Surrogate-model predictions

With estimated hybrid DFT (HSE06), we obtain for P on O's site next to interstitial N in HfO2 in Pca21 a binding energy (positive if they attract) (Fermi level at the conduction band's bottom) of 0.12 eV.
Calculations on the Cl-Zn pair (Cl_S–Zn_Mo) in molybdenite (MoS2) in P6_3/mmc with ML-hybrid DFT (HSE06) yield a binding energy (positive if they attract) (Fermi level at mid-gap) of 1.59 eV.
Calculations on the vacancy-Li pair (V_Ga–Li_i) in beta-Ga2O3 with ML-estimated hybrid DFT (HSE06) yield a binding energy (positive if they attract) (Fermi level at the conduction band's bottom) of 2.84 eV.
Calculations on the C-Y pair (C_O–Y_Sn) in α-SnO with ML-estimated hybrid DFT (HSE06) yield a binding energy (positive if they attract) (C_O(0) + Y_Sn(+1) → C_O–Y_Sn(+1)) of 0.07 eV.